Rough figures, taken from calculations and perturbed at random

[approximate HSE06] wurtzite AlN, S replacing a N atom paired with an extra, interstitial N atom (remark: the host may rearrange around S_N–N_i(-2)): transition level below conduction band (0/-2) = 0.7 eV